Machine-learning estimates, not calculations

formula & functional & remark & interface separation energy [J/m^2] \\
\hline
SrMg$_2$Sb$_2$ (0001) [P$\bar{3}$m1] deposited on LaCuOSe (101) [P4/nmm] & ML-estimated r2SCAN+rVV10 & - & 0.88 \\
YSi$_2$ (103) [I4$_1$/amd] deposited on HoRh (100) [Pm$\bar{3}$m] & ML-estimated r2SCAN+rVV10 & - & 3.84 \\
Zn (0001) [P6$_3$/mmc] deposited on Ir (111) [Fm$\bar{3}$m] & ML-estimated r2SCAN+rVV10 & - & 4.17 \\
MoTe$_2$ (0001) [P6$_3$/mmc] deposited on Ba$_2$BiSbO$_6$ (11$\bar{2}$0) [R$\bar{3}$] & ML-estimated r2SCAN+rVV10 & - & 0.32 \\
Nb$_2$Se$_9$ (001) [P$\bar{1}$] deposited on BiOF (001) [P4/nmm] & ML-estimated r2SCAN+rVV10 & - & 0.2 \\
KHgF$_3$ (110) [Pm$\bar{3}$m] deposited on SrMg$_2$N$_2$ (0001) [P$\bar{3}$m1] & ML-estimated r2SCAN+rVV10 & - & 1.84 \\
PrMg (110) [Pm$\bar{3}$m] deposited on NaTmS$_2$ (10$\bar{1}$4) [R$\bar{3}$m] & ML-estimated r2SCAN+rVV10 & this method failed a lab check: work of separation & 1.32 \\
Ca$_4$As$_2$O (001) [I4/mmm] deposited on PrOBr (001) [P4/nmm] & ML-estimated r2SCAN+rVV10 & - & 0.29 \\